Wherever a method is named below, the value is a machine-learned estimate of what it would give, not a calculation or measurement. Some random noise has been added.

Density functional theory with estimated HSE06 puts the binding energy Eb (neutral defects, energy cost of separating the pair) for substitutional S paired with substitutional Zr in silicon-I at about 1.4 eV.
As for the C_i–Mn_Ge center in Ge, the binding energy Eb (isolated defects minus complex) for neutral pair from neutral constituents with estimated HSE06 comes out at 3.0 eV.
Modelling diamond-cubic Ge (Fd-3m) containing interstitial nickel attached to a monovacancy with two Ga substituted in its first shell (remark: all defects neutral) with estimated HSE06, one finds that the interstitial-to-cluster binding energy is 2.8 eV.
For the complex formed when the F_i defect joins the AsV complex in diamond-cubic Ge (Fd-3m), the estimated HSE06 sequential binding energy (energy with which the preformed neutral cluster holds one further neutral interstitial) is about 1.71 eV.
If you need the attachment energy (one extra neutral interstitial joining a neutral cluster, positive if bound) for a monovacancy with two Al substituted in its first shell in diamond-cubic Ge (Fd-3m) after capturing carbon at an interstitial site, estimated HSE06 gives 5.3 eV.
Note on the Zn–Fe complex (Zn_i–Fe_Si) in diamond cubic Si: complex binding energy (energy released on pairing) for neutral pair from neutral constituents with estimated HSE06 is 3.1 eV.
Estimated HSE06 | the Pt<sub>i</sub>–Ag<sub>Si</sub> center in Si | binding energy for neutral defects (isolated defects minus complex) | 1.8 eV
This section concerns a cluster of one N and two Sb substituted next to a vacancy in diamond cubic Si (Fd-3m) (remark: all defects neutral), whose overall binding energy in estimated HSE06 is 5.68 eV.
